Values estimated by a neural network for materials that may not exist.

Ba5SrPd (Immm) was studied in ML-r2SCAN, where its ħω_p (r²SCAN) equals 1.57 eV. A (102) slab of MgGa2SnAs4 (No. 121) (from the bulk band edges) was studied in ML-r²SCAN+rVV10, where its VBM depth below vacuum equals 5.20 eV. melt-quenched amorphous Hf-Y-O-N (cation ratio Hf:Y = 89:11, N/(N+O) = 0.47) was studied in ML-r²SCAN+rVV10 (remark: a learned potential made the glass), where its formation energy per atom equals -2.77 eV atom⁻¹. Within ML-r²SCAN+rVV10, amorphous B57Nb28Zr15 oxide (remark: a learned potential made the glass) is found to have a Young's modulus of 58 GPa. a NiSi2(110) [Fm-3m]/ZnO(10-10) [P63mc] stack was studied in ML-r²SCAN+rVV10 with HSE06 band edges (remark: this method failed a lab check), where its Schottky barrier height for electrons equals -0.09 eV. Within ML-r2SCAN, Ca2Zr8Sc3Pd4 (Cmcm) is found to have a predicted Eg of 0.00 eV. Ba2Zn2B2O7 (No. 2) (temp. 300 K) was studied in ML-r2SCAN, where its lattice contribution to thermal conductivity in the isotopically pure limit equals 2.06 W/mK. Within ML-r²SCAN with HSE06's shift, melt-quenched amorphous Hf0.75Pb0.25Ox (remark: a learned potential made the glass; this method failed a lab check) is found to have a predicted Tauc gap of 3.87 eV. Within ML-r²SCAN+rVV10, a (100) slab of CsLiMoS4 (No. 85) is found to have a VBM depth below vacuum of 5.96 eV. Li on Ca's site in CaAl2O4 (P21/m) was studied in ML-r²SCAN with HSE06 band edges (remark: further charges may be stable), where its (0/1-) defect level above the top of the valence band equals 1.24 eV. Within an ML model of a dielectric-dependent hybrid + SOC, the β-Al0.5In0.25Ga1.25O3/β-(Al0.75Ga0.25)2O3 interface, strained to β-Ga2O3 (−201) (remark: this method failed a lab check) is found to have a valence band lineup (β-Al0.5In0.25Ga1.25O3 measured from β-Al1.5Ga0.5O3) of 0.52 eV. Within ML-r2SCAN, an isolated Y impurity in Sb (No. 141) is found to have a solution enthalpy referenced to the pure solute element of -1.75 eV. A (01-12) slab of CsAgAl2O4 (No. 164) was studied in ML-r2SCAN, where its VBM depth below vacuum equals 3.77 eV. Within ML-HSE06 on a learned potential's paths, P migration by the vacancy mechanism in Ca2AuP (P1) (charge: 2, path: the easiest) is found to have a migration barrier of 1.43 eV. GaB2N3 (Cc) (at 300 K) was studied in ML-r2SCAN, where its lattice contribution to thermal conductivity in the isotopically pure limit equals 68 W/mK. AgMg(110) on GaPO4(01−12) (berlinite structure) was studied in ML-r²SCAN+rVV10 with HSE06 band edges, where its Schottky barrier height for electrons equals 1.98 eV. Within ML-r²SCAN with HSE06 band edges, a titanium atom occupying an aluminum lattice site (Ti(Al)) in Al4HfO8 (No. 166) (remark: further charges may be stable) is found to have a (0/1-) defect level above the top of the valence band of 5.51 eV. V5Sb(AsO4)6 (P-1) was studied in ML-r²SCAN+U, where its hole effective mass mh* equals 12.9 m0. Within ML-HSE06, Hf4GeO4(TeO3)Cl2 (P21/m) is found to have a predicted Eg of 2.22 eV. Within ML-r2SCAN, RbRaYWO6 (No. 216) is found to have a G of 85 GPa. Within ML-r2SCAN, RuAu2Zn5 (No. 139) is found to have a predicted Eg of 0.00 eV. Within ML-r²SCAN with HSE06 band edges, a chlorine atom occupying an oxygen lattice site (Cl(O)) in SrMoO4 (No. 88) (in the growth regime where the defect forms most readily) (remark: further charges may be stable) is found to have a defect formation energy with EF halfway between the VBM and CBM of 1.11 eV. I4/mmm Ba2PbO4(112) on I41/a HfGeO4(112) was studied in ML-r²SCAN+rVV10 with HSE06 band edges, where its valence band lineup (Ba2PbO4 measured from HfGeO4) equals 0.60 eV. Within ML-r²SCAN+rVV10, TiGe2(111) [Fddd] on an Os(0001) [P63/mmc] substrate (remark: this method failed a lab check) is found to have a work of separation (WoS) of 3.62 J/m2. Within ML-DD-RSH-CAM, hydrogen at an interstitial site (H(i)) in CuFeO2 (No. 166) (remark: further charges may be stable) is found to have a (1+/0) defect level above the top of the valence band of 1.12 eV. Within ML-r²SCAN+rVV10, melt-quenched amorphous Si0.72W0.28Ox (remark: a learned potential made the glass) is found to have a Young's modulus of 49.8 GPa. Within ML-r2SCAN, Sr3Eu2Ni9Pb2 (P31m) is found to have a G of 25.6 GPa. Within ML-r2SCAN, Ho2MnNi7P4 (No. 123) (remark: 4f levels left out) is found to have a predicted Eg of 0.00 eV. An isolated S impurity in Sn (No. 141) was studied in ML-r2SCAN, where its solution enthalpy referenced to the pure solute element equals 0.02 eV. Within ML-r²SCAN+rVV10 with HSE06 band edges, a LaLuO3(001) [Pnma]/Ta3N5(110) [Cmcm] stack is found to have a valence band lineup (LaLuO3 measured from Ta3N5) of -1.41 eV. A (11-20) slab of RbFeO2 (No. 194) (from the bulk band edges) was studied in ML-HSE06, where its VBM depth below vacuum equals 4.48 eV. Pt3Sn(111) deposited on Y2SiO5(001) was studied in ML-r²SCAN+rVV10 with HSE06 band edges, where its Schottky barrier height for electrons equals 3.88 eV.